# Output of a DFT surrogate (not simulated directly)

When W5Si3 on InAs(001) is calculated with ML-r2SCAN, the interface energy is 1.5 J/m².